ML-r2SCAN gives SmMgCs (P4/nmm, no. 129) (remark: 4f moments left out) a net magnetic moment of 0.00 μB/atom.
ML-r2SCAN predicts that Sr3As2 (Ia-3, no. 206) has an elastic constant (C11) of 50 GPa.
ML-r2SCAN shifted to the HSE06 gap predicts that SrGeMoO6 (P312) has a Abbe number of 17.
ML-r2SCAN shifted to the HSE06 gap predicts that AcPO3 (P1, no. 1) has a refractive index at 589 nm of 1.9.
ML-r2SCAN predicts that NYF5 (P4/mmm, no. 123) has an electron mass (in the ab plane) of 8 m_e.
ML-r2SCAN+rVV10 gives MnSr2GeTe4 (Fddd, no. 70) a predicted band gap with spin-orbit coupling of 1.2 eV.
ML-r2SCAN gives Al4Ba5 (C2/m, no. 12) an elastic constant (C33) of 34 GPa.
ML-r2SCAN+SOC predicts that Lu2Sn2O7 (Fd-3m) has a valence spin splitting coefficient α of 0.000 eV Å.
ML-r2SCAN shifted to the HSE06 gap predicts that ZrK2CaF8 (Pmmm, no. 47) has a birefringence at 589 nm of 0.012.
ML-r2SCAN shifted to the HSE06 gap gives TiMgSrO4 (I4mm, no. 107) a refractive index at 589 nm of 2.1.
ML-r2SCAN+U predicts that MnBaTeO6 (P312, no. 149) has an elastic constant (C44) of 39 GPa.
ML-r2SCAN+rVV10 predicts that LaScO3 (001) covered by Sn (100) has a spacing of 2.2 Å.